Throughout this document, values are a machine-learned model's estimates of what the named functional would produce, not calculations or measurements. Some random noise has been added.

Surrogate r2SCAN predicts the interfacial segregation energy (energy at the preferred interface site, taking the semiconductor interior as zero) for interstitial Zr sitting between the Pb film and the Si(001) surface (remark: an idealized interface) to be -1.70 eV.
Checked the surrogate r2SCAN dopant segregation energy for In on a host lattice site at the interface of Ti2Pd3 on Si(001) (remark: an idealized interface) and got about -1.2 eV.
For a system consisting of the Mo8P5 (relaxed from COD 1527600)/Si(111) heterointerface hosting Sc at an interstitial site (remark: an idealized interface), the surrogate r2SCAN interface segregation energy (referenced to the dopant inside the semiconductor, negative if the best interface site attracts it) is about -3.1 eV.
If surrogate r2SCAN is used for an interstitial W atom sitting between the CoSi film and the SiGe(110) surface (remark: an idealized interface), the resulting segregation energy is -3.0 eV.
For an interface between K (bcc) and Si(111) containing the Cr_i defect (remark: an idealized interface), the segregation energy (best interface site versus semiconductor bulk, negative values favour pile-up) expected from surrogate r2SCAN is -0.45 eV.
The surrogate r2SCAN segregation energy for B at an interstitial site in the interfacial region of Cd/Si(001) (remark: an idealized interface) is -2.23 eV.
In the case of substitutional Al sitting between the TiSi2 film and the Ge(001) surface (remark: an idealized interface), the interfacial segregation energy from surrogate r2SCAN is -0.4 eV.
Surrogate r2SCAN predicts the segregation energy (dopant energy at the best interface site minus that inside the semiconductor) for substitutional Ge in the interfacial region of Hf4CuSi4 (relaxed from COD 7213544)/Si(110) (remark: an idealized interface) to be -0.4 eV.
The surrogate r2SCAN prediction for the dopant segregation energy of the CaSi (CrB type)/Ge(110) heterointerface hosting the Si-on-Ge substitution (remark: an idealized interface) is about 0.4 eV.
If surrogate r2SCAN is used for the W interstitial at an interface site in the Sb (arsenic type)/Si(001) stack (remark: an idealized interface), the resulting segregation energy per atom (most stable interface position minus a position inside the semiconductor) is -0.5 eV.
Within the surrogate r2SCAN approximation, the segregation energy (energy change on moving the dopant from inside the semiconductor to its most stable interface site) for an extra S atom between lattice sites at the boundary between Si(001) and a film of Hf3Ge2 (remark: an idealized interface) takes the value -2.6 eV.
